These calculated values have been blurred a little, so none is exact

Calculations on the Hf_Al-S_N pair in wurtzite AlN with approximate HSE06 yield a fixed-charge binding energy (q = +1) of 0.49 eV.

With approximate r2SCAN, we obtain for Ru in interstitial configuration in the +2 charge state in 3C-SiC an activation energy for migration (in all three dimensions) of 3.25 eV.

Calculations on the +1 state of mobile interstitial Cu in diamond with approximate r2SCAN (remark: The lowest form's or the saddle's largest moves, in the smaller cell and then in HSE06, add up to over 0.8 Å, so HSE06's value is less sure) yield a diffusion barrier (in all three dimensions) of 0.79 eV.

With approximate HSE06, we obtain for zinc substituting for gallium paired with a Li_i interstitial in β-Ga2O3 a +1/0 ionization level above the VBM of 0.59 eV.

With approximate HSE06, we obtain for substitutional F on the O site and the Si_Hf substitutional defect side by side in polar orthorhombic HfO2 (remark: some electrons of F_O–Si_Hf(-5) may be the host's own; F_O–Si_Hf(-5) may not be converged; the host may rearrange around F_O–Si_Hf(-5)) a pair binding energy at total charge -5 of 1.71 eV.

With approximate HSE06, we obtain for interstitial O beside Ta replacing a Hf atom in HfZrO4 (Pc) (an ordered alloy) an energy gain upon Ta_Hf(+1) + O_i(-2) → Ta_Hf–O_i(-1) of -0.12 eV.

With approximate HSE06, we obtain for a phosphorus atom occupying a germanium site paired with yttrium on the germanium site in quartz-type GeO2 (remark: Y_Ge can rearrange into a lower defect) a binding energy (positive if they attract) (P_Ge(+1) + Y_Ge(0) → P_Ge–Y_Ge(+1)) of 0.78 eV.

Calculations on the Mg_Al substitutional defect adjacent to the La_Al substitutional defect in α-Al2O3 with approximate HSE06 yield a binding energy in the neutral charge state of 0.57 eV.